Estimated by a model fitted to DFT

When a pair made of a strontium-for-silicon substitution and a nickel-for-germanium substitution in zinc-blende Si0.5Ge0.5 (an ordered alloy) is calculated with ML-predicted DFT-HSE06 (remark: shallow levels aren't counted), the transition level ε(1+/0) measured from the VBM is 0.05 eV.

We ran estimated DFT-HSE06 on a pair made of a scandium-for-silicon substitution and an oxygen-for-carbon substitution in 4H-carborundum (#186) (remark: shallow levels aren't counted) and found that its transition level ε(0/1-) measured from the VBM is 2.76 eV.

When a pair made of a strontium-for-aluminum substitution and a silicon-for-oxygen substitution in theta-aluminum(III) oxide is calculated with ML-predicted DFT-HSE06 (remark: shallow levels aren't counted), the transition level ε(4+/3+) measured from the VBM is 0.87 eV.

We ran ML-estimated DFT-HSE06 on a pair made of a strontium-for-gallium substitution and a magnesium-for-gallium substitution in α-gallium mononitride (remark: shallow levels aren't counted) and found that its transition level ε(0/1-) measured from the VBM is 0.68 eV.

We ran ML-predicted DFT-HSE06 on a pair made of an indium monovacancy and a silver-for-indium substitution in c-diindium trioxide (remark: shallow levels aren't counted) and found that its transition level ε(1+/0) measured from the VBM is 0.92 eV.

We ran ML-predicted DFT-HSE06 on Te on O's site next to interstitial Co in HfO2 (Pca21) (remark: shallow levels aren't counted) and found that its transition level ε(3+/2+) measured from the VBM is 1.74 eV.

We ran estimated DFT-HSE06 on a pair made of a boron monovacancy and a germanium-for-boron substitution in cubic boron nitride (#216) (remark: shallow levels aren't counted) and found that its transition level ε(0/1-) measured from the VBM is 2.3 eV.

When a pair made of a vanadium interstitial defect and a chlorine interstitial defect in wurtzite aluminium nitride (#186) is calculated with surrogate DFT-HSE06 (remark: shallow levels aren't counted), the transition level ε(1+/0) measured from the VBM is 3.37 eV.

We ran estimated DFT-HSE06 on C on O's site next to Y on Si's site in alpha-quartz SiO2 (P3221) (remark: shallow levels aren't counted) and found that its transition level ε(1+/0) measured from the VBM is 3.93 eV.

When a pair made of an oxygen monovacancy and a boron-for-zirconium substitution in m-zirconium(IV) oxide is calculated with ML-predicted DFT-HSE06 (remark: shallow levels aren't counted), the transition level ε(1+/0) measured from the VBM is 4.28 eV.

We ran surrogate DFT-HSE06 on Ni on Zn's site next to a vacancy of Zn in zinc-blende ZnS (F-43m) (remark: shallow levels aren't counted) and found that its transition level ε(0/1-) measured from the VBM is 0.92 eV.

We ran estimated DFT-HSE06 on a pair made of a gallium monovacancy and a silicon-for-indium substitution in monoclinic indium gallium zinc oxide (#10) (an ordered alloy) (remark: shallow levels aren't counted) and found that its transition level ε(3+/2+) measured from the VBM is 0.06 eV.

When Zr on La's site next to interstitial Li in hexagonal La2O3 (P-3m1) is calculated with surrogate DFT-HSE06 (remark: shallow levels aren't counted), the transition level ε(2+/0) measured from the VBM is 4.68 eV.

We ran surrogate DFT-HSE06 on a pair made of a tellurium-for-sulfur substitution and a phosphorus-for-sulfur substitution in 2H-moly disulfide (remark: shallow levels aren't counted) and found that its transition level ε(0/1-) measured from the VBM is 0.17 eV.

When a pair made of a substitutional platinum impurity and a substitutional germanium impurity in diamond cubic elemental silicon (#227) is calculated with ML-estimated DFT-HSE06 (remark: shallow levels aren't counted), the transition level ε(0/1-) measured from the VBM is 0.93 eV.

We ran surrogate DFT-HSE06 on C on Ti's site next to Mo on Ti's site in rutile TiO2 (P42/mnm) (remark: shallow levels aren't counted) and found that its transition level ε(4+/3+) measured from the VBM is 0.25 eV.